Output of a DFT surrogate for possibly hypothetical materials:

LaIn₃C₃ (space group No. 61) by ML-r2SCAN → cohesive energy 4.97 eV/atom
Hf₃Be₃P₁₀ (space group No. 121) by ML-r²SCAN+rVV10 → cohesive energy 4.82 eV/atom
BaGeIrO₅ (space group No. 15) by ML-r2SCAN → cohesive energy 5.27 eV/atom
Ca₂Ni₃Sn₂ (space group No. 51) by ML-r2SCAN → cohesive energy 3.93 eV/atom